Surrogate-model predictions for known or invented materials (not simulated directly).

CuPd10W12Au in Cmm2 | ML-r2SCAN | compression modulus 260 GPa
a-Ge26As4Te64Se6 | ML-r²SCAN+D3 (remark: a learned potential made the glass) | predicted band gap (tail states excluded) 0.97 eV